Surrogate-model predictions

At the ML-predicted HSE06 level, a pair made of a silicon-for-zirconium substitution and a silver-for-hafnium substitution in monoclinic ordered Hf<sub>0.5</sub>Zr<sub>0.5</sub>O<sub>2</sub> in Pc, no. 7 (atomically ordered alloy) shows an E<sub>bind</sub> (positive = bound) for (Ag<sub>Hf</sub>–Si<sub>Zr</sub>)′′′ formed from Ag<sub>Hf</sub>′′′ + Si<sub>Zr</sub><sup>×</sup> of 0.72 eV. According to estimated HSE06, interstitial C next to interstitial Li in wurtzite ZnO in P63mc has an E<sub>bind</sub> (positive = bound) for (C<sub>i</sub>–Li<sub>i</sub>)<sup>••</sup> formed from C<sub>i</sub><sup>•</sup> + Li<sub>i</sub><sup>•</sup> of -0.26 eV. According to ML-estimated HSE06, V<sub>Te</sub>-mediated O<sub>Te</sub> diffusion in zincblende ZnTe in F-43m, no. 216 (q=-2) has a migration barrier of 2.16 eV. According to ML-predicted HSE06, a pair made of a tellurium-for-silicon substitution and an arsenic-for-carbon substitution in 4H-SiC has an E<sub>bind</sub> (positive = bound) for (As<sub>C</sub>–Te<sub>Si</sub>)<sup>•</sup> formed from As<sub>C</sub><sup>•</sup> + Te<sub>Si</sub><sup>×</sup> of 0.29 eV.